Surrogate-model predictions

We ran ML-estimated r²SCAN+rVV10 on the RuAl(110)/B-terminated YB2(0001) (aluminium diboride type) interface (remark: this method has passed no lab check, and failed one on pairs that react) and found that its work of separation (WoS) is 5.54 J m-2.
When Cmcm BaPdS2(110) on Pnma BiCuS2(001) is calculated with ML-estimated r²SCAN+rVV10, the work of interfacial separation is 0.54 J m-2.